Surrogate-model predictions

When B substituting for Si with the Fe_Si substitutional defect as its nearest neighbour in α-quartz SiO2 in P3221 is calculated with surrogate HSE06 (remark: shallow levels aren't counted), the 0/-1 charge-state transition energy above the VBM is 2.29 eV. We ran ML-HSE06 on a complex of Cl on the Si sublattice and Au on the Si sublattice at nearest-neighbour separation in diamond cubic Si (remark: shallow levels aren't counted) and found that its 0/-1 charge-state transition energy above the VBM is 1.05 eV.